Surrogate-model predictions

Task: estimate the surrogate r2SCAN+rVV10 result for an IrGe4(10-11) (P3121)/SnF3(100) (Fm-3m) stack (remark: this method failed a lab check: work of separation).
Answer: W_sep 0.4 J m⁻²

Q: What does surrogate r2SCAN+rVV10 give for I4/m Nb5Se4(100) on Fm-3m LaSb(100)?
A: The W_sep is 0.4 J m⁻².

Task: estimate the surrogate r2SCAN+rVV10 result for a Pt(111) (Fm-3m)/CuGaSe2(101) (I-42d) stack (remark: this method failed a lab check: work of separation).
Answer: W_sep 1.7 J m⁻²

Task: estimate the surrogate r2SCAN+rVV10 result for a Ti(10-10) (P63/mmc)/V3Sb(110) (Pm-3n) stack.
Answer: W_sep 5 J m⁻²

Task: estimate the surrogate r2SCAN+rVV10 result for a Cu2SnTe3(121) (Imm2)/Ta6S(001) (C2/c) stack.
Answer: W_sep 3.3 J m⁻²

Task: estimate the surrogate r2SCAN+rVV10 result for a Ba2ZrO4(001) (I4/mmm)/Ba2PbO4(001) (I4/mmm) stack.
Answer: W_sep 1.6 J m⁻²

Task: estimate the surrogate r2SCAN+rVV10 result for a TiB2(10-11) (P6/mmm)/ScB2(0001) (P6/mmm) stack.
Answer: W_sep 4.7 J m⁻²

Q: What does surrogate r2SCAN+rVV10 give for Rh(111) on top of fluorite-structured CdF2(111) (remark: this method failed a lab check: a work of adhesion's change between two substrates)?
A: The W_sep is 1 J m⁻².

Task: estimate the surrogate r2SCAN+rVV10 result for Cmcm FeAl6(001) on P42/mnm MgF2(110) (remark: this method failed a lab check: work of separation).
Answer: W_sep 0.8 J m⁻²

Task: estimate the surrogate r2SCAN+rVV10 result for a W(110) (Im-3m)/BaSiF6(10-10) (R-3m) stack (remark: this method failed a lab check: work of separation).
Answer: W_sep 0.4 J m⁻²

Q: What does surrogate r2SCAN+rVV10 give for a MoC(10-10) (P-6m2)/GaN(100) (F-43m) stack (remark: this method failed a lab check: work of separation)?
A: The W_sep is 4.3 J m⁻².

Task: estimate the surrogate r2SCAN+rVV10 result for Imm2 Cu2SnTe3(101) on Im-3m W(111).
Answer: W_sep 3 J m⁻²

Q: What does surrogate r2SCAN+rVV10 give for a ThRh3(100) (Pm-3m)/Ag2F(01-11) (P-3m1) stack?
A: The W_sep is 2.3 J m⁻².

Q: What does surrogate r2SCAN+rVV10 give for a LaRu2(111) (Fd-3m)/Ni2B(110) (I4/mcm) stack?
A: The W_sep is 3.2 J m⁻².

Task: estimate the surrogate r2SCAN+rVV10 result for a TaN(10-11) (P-6m2)/Co(10-10) (P63/mmc) stack.
Answer: W_sep 5.1 J m⁻²

Task: estimate the surrogate r2SCAN+rVV10 result for a Ta2Te3(20-1) (C2/m)/Mn5Ge3(10-10) (P63/mcm) stack.
Answer: W_sep 0.7 J m⁻²

Task: estimate the surrogate r2SCAN+rVV10 result for a LaPd3(100) (Pm-3m)/Mo3Si(110) (Pm-3n) stack.
Answer: W_sep 4.1 J m⁻²

Task: estimate the surrogate r2SCAN+rVV10 result for Fm-3m Pt(110) on Fdd2 Y3Ge5(001).
Answer: W_sep 4.3 J m⁻²

Q: What does surrogate r2SCAN+rVV10 give for a NiTe2(0001) (P-3m1)/Gd3BiO3(20-1) (C2/m) stack (remark: this method failed a lab check: work of separation)?
A: The W_sep is 1.3 J m⁻².

Task: estimate the surrogate r2SCAN+rVV10 result for a NbIr(100) (P4/mmm)/ZnGeP2(101) (I-42d) stack (remark: this method failed a lab check: work of separation).
Answer: W_sep 3.3 J m⁻²

Q: What does surrogate r2SCAN+rVV10 give for a NbIr3(111) (Pm-3m)/PbTiO3(100) (P4mm) stack (remark: this method failed a lab check: work of separation)?
A: The W_sep is 2 J m⁻².

Task: estimate the surrogate r2SCAN+rVV10 result for a MoTe2(001) (P21/m)/Pt2Si(101) (I4/mmm) stack.
Answer: W_sep 0.9 J m⁻²

Q: What does surrogate r2SCAN+rVV10 give for a PtIn2(110) (Fm-3m)/Hf3AlN(010) (Cmcm) stack?
A: The W_sep is 3.4 J m⁻².

Q: What does surrogate r2SCAN+rVV10 give for a HfH2(112) (I4/mmm)/Co(10-11) (P63/mmc) stack?
A: The W_sep is 3.3 J m⁻².